About these data: all values are estimated by a machine-learned model of the named method and are neither calculated nor measured. Some random noise has been added.

Within the estimated r2SCAN approximation, the dopant segregation energy for amorphous HfO2 on Si3Ge(001) with an extra Pd atom between lattice sites at the interface (remark: an idealized interface; a learned potential made the glass) takes the value -0.7 eV.
For the Re(0001)/MnP-type PdSi(011) boundary decorated with a sheet density of 1.4e15 S atoms per cm² (remark: this method has passed no lab check, and failed one on pairs that react), the work of adhesion (energy per area to part the interface into relaxed surfaces, leaving the impurity where the energy is lower) at the estimated r2SCAN+rVV10 level of theory is about 1.2 J/m².
Within estimated r2SCAN, the best-site segregation energy (interface minus semiconductor interior) for the amorphous Al0.8Y0.2O1.5/Ge(001) heterointerface hosting As occupying one Ge site (remark: an idealized interface; a learned potential made the glass) comes to -0.18 eV.
The estimated HSE06 value of the defect-defect binding energy for bulk hexagonal BN containing the Mo_i defect and a single Mo interstitial as nearest neighbours (remark: all defects neutral) is 1.2 eV.
The estimated r2SCAN prediction for the interfacial dopant segregation energy of S on the Si sublattice at the Si(001) face beneath a layer of Mo (bcc) (remark: an idealized interface) is -2.0 eV.
Based on estimated r2SCAN, the segregation energy (final minus initial energy as the dopant leaves the semiconductor interior for the best interface site) for As on a host lattice site at an interface site in the Ru/Ge(111) stack (remark: an idealized interface) is estimated at -1.42 eV.
Checked the estimated HSE06 binding energy (cost of moving the two defects far apart, all species neutral) for one As atom in place of a host S atom in the first coordination shell of the Al-on-Mo substitution in MoS2 (P63/mmc) and got 0.0 eV.
